Output of a DFT surrogate

K2LaGdO4 [P-3m1] was studied in ML-DFT (r2SCAN), where its effective mass of electrons equals 1.1 m₀.
Within ML-r2SCAN+rVV10, Li16Ge7TePb7Cl48 [Pc] is found to have an effective mass of electrons of 2.1 m₀.
FrAu5S8 [C2/m] was studied in ML-DFT (r2SCAN), where its effective mass of electrons equals 0.6 m₀.
Within ML-r2SCAN+rVV10, tetragonal Ca16H6O10Ni2 [I4122] is found to have an effective mass of electrons of 2.1 m₀.
Within ML-r2SCAN+rVV10, triclinic Ca2Cr3Bi6Sb3S20 [P1] is found to have an effective mass of electrons of 2.3 m₀.
K4SnO4 [P-1] was studied in ML-DFT (r2SCAN), where its effective mass of electrons equals 0.5 m₀.
triclinic C9H10ClNO2 [P-1] was studied in ML-r2SCAN+rVV10, where its effective mass of electrons equals 6 m₀.
Within ML-r2SCAN+rVV10, Rb3La5GaFe3Cu3Se14 [Pmmn] is found to have an effective mass of electrons of 5 m₀.
Within ML-DFT (r2SCAN), Eu(HF)(BiF4)2F [P21/m] is found to have an effective mass of electrons of 42 m₀.
Within ML-r2SCAN+U, monoclinic SrCr3O9 [Cc] is found to have an effective mass of electrons of 10 m₀.
monoclinic Pb6SeS5 [C2/m] was studied in ML-r2SCAN+rVV10, where its effective mass of electrons equals 0.17 m₀.
SrAgRhF6 [P312] was studied in ML-DFT (r2SCAN), where its effective mass of electrons equals 7 m₀.